# Machine-learning estimates for possibly hypothetical materials (not first-principles results)

Crystal	Symmetry	System	Theory	Remark	Result
orthorhombic MgTi$_{3}$N	Cmcm	(132) face	ML-DFT (PBEsol)	-	vacuum work function 3.83 eV
non-crystalline BaO–SiO$_{2}$–La$_{2}$O$_{3}$–HfO$_{2}$ (41.6 mol% BaO, 34.8 mol% SiO$_{2}$, 12.4 mol% La$_{2}$O$_{3}$, 11.2 mol% HfO$_{2}$)	-	-	ML-r2SCAN+rVV10	a learned potential made the glass	density 5.24 g/cc
monoclinic Rb$_{2}$PbUS$_{4}$	P2/m	-	ML-hybrid DFT (HSE06)	-	predicted band-gap energy 2.34 eV
TiNiSn(110) [F$\bar{4}$3m] covered by Ta$_{2}$C(01$\bar{1}$1) [P$\bar{3}$m1]	-	-	ML-r2SCAN+rVV10	this method failed a lab check	interfacial work of separation 3.40 J m⁻²
orthorhombic calcium arsenide	Pnma	-	ML-r2SCAN+rVV10	-	shear modulus 29.5 GPa
a-Ti$_{0.9}$Zr$_{0.1}$O$_{2}$ on top of monolayer WSe$_{2}$	-	-	ML-r2SCAN with hybrid band edges	a learned potential made the glass; this method failed a lab check	conduction band offset (CBO, barrier for electrons) -0.31 eV
tetragonal Ba$_{2}$MoO$_{5}$	I4$_{1}$/amd	-	ML-DFT (r2SCAN)	-	shear modulus 23.2 GPa
K4Ag2O	I4mm	O on Ag's site	ML-r2SCAN+rVV10 with HSE06 band edges	further charges may be stable	(+/0) CTL above the VBM 0.49 eV
monoclinic Ca$_{2}$GaSbO$_{6}$	P2$_{1}$/c	at a temperature of 300 K	ML-DFT (r2SCAN)	-	lattice contribution to thermal conductivity in the isotopically pure limit 6.5 W m⁻¹ K⁻¹
monoclinic Ba$_{2}$La$_{3}$Mg$_{3}$SiRh$_{4}$	C2/m	-	ML-DFT (r2SCAN)	-	predicted band-gap energy 0.00 eV
monoclinic ordered V$_{3}$W$_{1.5}$Mo$_{0.5}$	P2$_{1}$/m	W_Mo + Mo_W antisite pair, charge: 0	ML-DFT (r2SCAN)	-	antisite pair formation energy (nearby sites) -0.25 eV
SrTi5Bi4O17	C2/m	-	ML-DFT (r2SCAN)	-	orientation-averaged linear expansion coefficient α(300 K) 9.0 ppm/K